ZnIn2SnO6 (P21) / ML-r2SCAN meta-GGA / high-frequency dielectric constant: 4.4
Y3NCl6 (P-1) / ML-r2SCAN and HSE06 / high-frequency dielectric constant: 3.4
Ti3N4 (P63/m) / ML-r2SCAN meta-GGA / r2SCAN-calculated ε_inf: 10
Zn3(PO4)2 (P-1) / ML-HSE06 hybrid DFT / high-frequency dielectric constant: 2.8
FeGe4O4·2H2O (R-3) / ML-r2SCAN+U+rVV10 and HSE06 / high-frequency dielectric constant: 3.5
CoGaTeO6 (Pc) / ML-HSE06 hybrid DFT / high-frequency dielectric constant: 4.8
Sn2(BF4)F3 (P21/c) / ML-r2SCAN meta-GGA / r2SCAN-calculated ε_inf: 2.7
ordered Mg0.4Cd0.2Zn0.4S (P-1) / ML-r2SCAN and r2SCAN+rVV10 / high-frequency dielectric constant: 4.6
Sb2Te3 (P63mc) / ML-HSE06 hybrid DFT / high-frequency dielectric constant: 28
K4Na2Ni3O6 (I4/mmm) / ML-r2SCAN+U+rVV10 and HSE06 / high-frequency dielectric constant: 3.0
AlCr4CdCu3AuS10 (P21/c) / ML-r2SCAN and HSE06 / high-frequency dielectric constant: 8
Tl4CoI6 (R3m) / ML-r2SCAN and r2SCAN+rVV10 / high-frequency dielectric constant: 5.8
Ra7Ca2Mn3V2O20 (C2) / ML-r2SCAN+U and HSE06 / high-frequency dielectric constant: 4.3
GeSnS (Pnna) / ML-HSE06 hybrid DFT / high-frequency dielectric constant: 10
Ca7Si8SnO24 (I-4m2) / ML-r2SCAN meta-GGA / r2SCAN-calculated ε_inf: 3.0
Ca2SnS4 (Cccm) / ML-r2SCAN and r2SCAN+rVV10 / high-frequency dielectric constant: 5.1
NiSeO3·H2O (P212121) / ML-r2SCAN meta-GGA / high-frequency dielectric constant: 3.4
BaSn2S3 (P21/m) / ML-r2SCAN meta-GGA / high-frequency dielectric constant: 7.7
SrMgZnN2 (I4mm) / ML-r2SCAN meta-GGA / high-frequency dielectric constant: 5.8
Sr3Ca3MgMn2SnO12 (C2) / ML-HSE06 hybrid DFT / high-frequency dielectric constant: 3.8
CuBi2SbO5 (Cm) / ML-r2SCAN meta-GGA / r2SCAN-calculated ε_inf: 6.6
CdI2 (P-3m1) / ML-HSE06 hybrid DFT / high-frequency dielectric constant: 4.7
Ca2Cr3Ni2MoP4O22 (P-42m) / ML-r2SCAN+U and HSE06 / high-frequency dielectric constant: 3.5
Sr3ZrBi2O9 (P1) / ML-r2SCAN meta-GGA / r2SCAN-calculated ε_inf: 5.5